tetragonal AuPt6Ge (P4/mmm) by ML-r²SCAN → energy of the lowest-lying plasmon 23.7 eV
Zr4C2BiSb (P-6m2) by ML-r²SCAN → energy of the lowest-lying plasmon 17.9 eV
Mg2Rh3CuSn4 (P-4m2) by ML-r²SCAN → energy of the lowest-lying plasmon 14.2 eV
triclinic Ag2GeSbSe4 (P1) by ML-r²SCAN → energy of the lowest-lying plasmon 16.3 eV